# Values estimated by a neural network for real and hypothetical materials

- P$\bar{4}$m2 AlInP$_2$ (100) [zincblende (110)] on a P4$_2$/mnm TiO$_2$ (101) substrate: ML-r2SCAN+rVV10 with HSE06 band edges valence band lineup (AlInP$_2$ measured from TiO$_2$) 2.2 eV
- Li (110)/rutile-structured TiO$_2$ (110): ML-r2SCAN+rVV10 with HSE06 band edges n-SBH 0.2 eV
- Ir (111)/ZnF$_2$ (100): ML-r2SCAN+rVV10 (remark: this method failed a lab check) work of separation W$_{sep}$ 0.7 J/m²
- Rb$_3$Pb$_2$NpSe$_6$ in C2/m: ML-r2SCAN+rVV10 enthalpy of formation -1.2 eV atom⁻¹
- Tl$_2$Te$_3$Pt$_2$I$_6$Br$_4$ in P2$_1$/c: ML-r2SCAN+rVV10 m$_h$* 1.2 m_e
- Ba2MgBiSb in Cmc21, Sn on Bi's site: ML-DD-RSH-CAM (remark: further charges may be stable) transition level ε(−1/0) measured from the VBM 0.4 eV
- amorphous Mo$_{56}$Co$_{26}$Ta$_{18}$ alloy (at.%): ML-r2SCAN meta-GGA (remark: a learned potential made the glass) density 11.3 g/cm³
- TbO(NO3) in P-421m: ML-PBE0 (remark: 4f levels left out) estimated band gap 5.8 eV